These notes report only estimates from a machine-learned model of what the named methods would give, not calculations or measurements. Some random noise has been added.

Turning to the platinum(111)-on-silica(001) (α-cristobalite type) interface carrying 9.0 N atoms per square nanometre (remark: this method failed a lab check: a work of adhesion's change between two substrates), the ML-predicted r2SCAN+rVV10 film-substrate work of separation (including relaxation, with the impurity remaining on the surface where it is more stable) amounts to 0.72 J/m2.
For the work of separation (relaxed separated slabs minus the joined interface, per unit area, with the impurity on its preferred side) for N-terminated ε-Fe2N-type ditantalum nitride (1̄21̄1) covered first with 3.9e14 atoms/cm² of C and then with nickel(111) (remark: not checked against measurements), the ML-predicted r2SCAN value is 3.55 J/m2.
Our ML-predicted r2SCAN+rVV10 estimate of the work of separation after relaxation for the ruthenium aluminide (110)/tungsten carbide-type molybdenum monocarbide (101̄0) interface with 9.5e14 atoms/cm² of F (remark: this method has passed no lab check, and failed one on pairs that react) is about 0.27 J/m2.
As for potassium(110) on TiAl-terminated antiperovskite-type Ti₃AlC(001) with O at a coverage of 1.43 ML trapped beneath the film (remark: not checked against measurements), the work of adhesion (energy per area to part the interface into relaxed surfaces, leaving the impurity where the energy is lower) with ML-predicted r2SCAN comes out at about 0.4 J/m2.
[ML-predicted r2SCAN+rVV10] The relaxed work of separation (impurity left on the energetically preferred surface) for the osmium(0001)/Co2Si-type dinickel silicide (210) interface after the addition of H impurities at 1.0e15 cm⁻² (remark: this method has passed no lab check, and failed one on pairs that react) is 3.0 J/m2.
Within ML-predicted r2SCAN+rVV10, the relaxed adhesion energy (work per area to split the interface, minimized over which surface keeps the impurity) for Co2Si-type dinickel silicide (100) coated with tantalum(110), with Cl at an areal density of 10.3 nm^-2 at the boundary (remark: this method has passed no lab check, and failed one on pairs that react) comes to about 0.5 J/m2.
ML-predicted r2SCAN interfacial work of separation (both surfaces relaxed, impurity retained by the one that binds it more strongly) for the interface between CuPd(110) and rhombohedral perovskite-type lanthanum aluminate (101̄4) containing H at an areal density of 9.9 nm^-2 (remark: not checked against measurements): 0.9 J/m2.
The ML-predicted r2SCAN functional places the work of separation for tungsten(110) bonded to orthorhombic perovskite-type lanthanum scandate (100) with 9.8 atoms/nm² of N in between (remark: not checked against measurements) at 1.4 J/m2.
Within ML-predicted r2SCAN+rVV10, the work of separation (relaxed, with the impurity staying on whichever surface gives the lower energy) for a film of Pt₃Sn(111) on O-terminated delafossite-type PdCoO₂(0001) with 7.9e14 F atoms per square centimetre at the interface (remark: this method has passed no lab check, and failed one on pairs that react) comes to about 0.87 J/m2.
Within ML-predicted r2SCAN+rVV10, the relaxed work of separation (cost per unit area of detaching the film, with the impurity on the more favourable face) for the yttrium(0001)-on-Ta-terminated CuAl2-type ditantalum boride (001) interface carrying H at 0.92 monolayer coverage (remark: this method has passed no lab check, and failed one on pairs that react) comes to 2.85 J/m2.
Modelling cerium(001) bonded to anti-CdI2-type tantalum hemicarbide (011̄2) with H at an areal density of 2.7 nm^-2 in between (remark: this method has passed no lab check, and failed one on pairs that react) with ML-predicted r2SCAN+rVV10, one finds that the relaxed interfacial work of separation is 3.2 J/m2.
